Estimated by a model fitted to DFT

When the MgV2O6(001)/Nb2O5(001) interface is calculated with estimated r2SCAN+rVV10, the work of separation is 1.18 J/m².

When the WC(10-11)/hexagonal C(0001) interface is calculated with estimated r2SCAN+rVV10, the work of separation is 1.2 J/m².

When Pnnm CrB4(101) on Pm-3m TiIr3(100) is calculated with estimated r2SCAN+rVV10, the work of separation is 5.3 J/m².

When the PrMg(100)/Re(0001) interface is calculated with estimated r2SCAN+rVV10, the work of separation is 3.18 J/m².